Crystal, Symmetry, System, Theory, Remark, Result
TlP, F-43m, -, "ML-r2SCAN, quasi-harmonic to first order", -, mean linear thermal expansion at 300 K by r2SCAN 5.7 10⁻⁶/K
(1 1 2) tetragonal Ba2RaTe2O surface, P-4m2, from the bulk band edges, ML-HSE06, -, ionization energy 4.33 eV
orthorhombic LiBSi2C3, Cmc21, -, ML-DD-r2SCANH, -, predicted band gap 3.13 eV
Pd(100) [Fm-3m] deposited on Bi12SiO20(110) [I23], -, -, ML-r2SCAN+rVV10 with HSE06 band edges, this method failed a lab check, electron barrier 1.59 eV
Ag3Sn on 4H-SiC(000-1), -, -, ML-r2SCAN with HSE06 band edges, this method failed a lab check, electron barrier 2.62 eV
Dy4Sc3Se7, Fddd, -, ML-HSE06, 4f levels left out, predicted band gap 0.00 eV
tetragonal rubidium azide, P4/mmm, -, ML-r2SCANh, -, static permittivity 5.33
interface of β-Ga1.25Al0.75O3 with β-Al0.75In0.5Ga0.75O3 on β-Al0.75Ga1.25O3(001), -, -, an ML model of a dielectric-dependent hybrid + SOC, this method failed a lab check, hole barrier from the first layer into the second -0.27 eV
Al, Fm-3m, dilute Te solute, ML-r²SCAN, -, heat of solution from its element 1.79 eV
film of Os(0001) on fluorite-structured SrF2(111), -, -, ML-r2SCAN+rVV10 with HSE06 band edges, -, electron barrier 3.80 eV
(1 1 4) tetragonal Hf3Os2Au2 surface, I4/mmm, -, ML-r²SCAN, -, work function 4.27 eV
triclinic BaBi2MoO7, P-1, O vacancy (V_O), ML-HSE06, further charges may be stable, transition level above valence band (+1/0) 3.07 eV